Output of a DFT surrogate for materials that may not exist.

Q: What does ML-r2SCAN+rVV10 give for Gd$_2$O$_3$(110) (Ia$\bar{3}$) covered by TiC(100) (Fm$\bar{3}$m) (remark: this method failed a lab check)?
A: The interfacial work of separation is 1.09 J/m2.

Q: What does ML-r2SCAN give for PtAu$_6$Zn [I4/mmm]?
A: The B$_0$ is 162 GPa.

Task: estimate the ML-PBEsol result for Ni8Ge2B3 [Pmmn].
Answer: resistivity ρ at 300 K 26.0 micro-ohm cm

Q: What does ML-r2SCAN+U and HSE06 give for NbFeAsH$_6$NO$_8$ [P1]?
A: The static dielectric constant κ is 10.2.

Q: What does ML-r2SCAN give for the (131) surface of Zn$_4$As$_2$Se [Cmcm]?
A: The surface energy γ is 0.42 J/m2.

Task: estimate the ML-HSE06 result for Rb2Sr5FeSe2O12 [P-1].
Answer: estimated energy band gap 2.66 eV

Q: What does ML-r2SCAN give for lead hexathiohypodiphosphate (Pb$_2$P$_2$S$_6$) [P2$_1$/c]?
A: The shear modulus of elasticity is 15.0 GPa.

Task: estimate the ML-r2SCAN+rVV10 result for monolayer SnSe on Sb(0001).
Answer: unrelaxed work of separation W$_{sep}$ 0.37 J/m2

Q: What does ML-r2SCAN+rVV10 give for 63.9SiO$_2$·31.3B$_2$O$_3$·4.8Al$_2$O$_3$ glass (remark: a learned potential made the glass)?
A: The elastic modulus (E) is 43.8 GPa.

Q: What does ML-r2SCAN+rVV10 give for CsFe$_2$Te$_3$ [Cmcm]?
A: The m$_e$* is 3.3 mₑ.

Q: What does ML-r2SCAN with HSE06 band edges give for an O monovacancy (V$_\text{O}$) in NH$_4$H$_2$PO$_3$ [P2$_1$/c] (at the chemical potential limit most favorable to the defect) (remark: further charges may be stable)?
A: The formation energy with the Fermi level at midgap is 1.23 eV.

Q: What does ML-r2SCAN+rVV10 with HSE06 band edges give for NiB(111) (Cmcm)/TiO$_2$(110) (P4$_2$/mnm) (remark: this method failed a lab check)?
A: The E$_c$ − E$_F$ at the interface is 0.50 eV.